Machine-learning estimates, not calculations

At the ML-HSE06 level, the -2 state of Ti_C + V_C complex in SiC (4H) shows a migration barrier of 4.41 eV.

At the ML-predicted HSE06 level, the 1NN complex of Ca occupying one Hf site with N at an interstitial site in monoclinic HfO2 shows a binding energy for Ca_Hf(-2) + N_i(+2) → Ca_Hf–N_i(0) of 1.7 eV.

At the ML-predicted HSE06 level, antimony migration by the interstitial mechanism in ZrO2 in P21/c (monoclinic, charge +3) shows a rate-limiting migration barrier of 2.34 eV.

At the ML-predicted HSE06 level, Si on Al's site next to interstitial Fe in θ-Al2O3 (remark: shallow levels aren't counted) shows a ε(+3/+2) − E_V of 1.56 eV.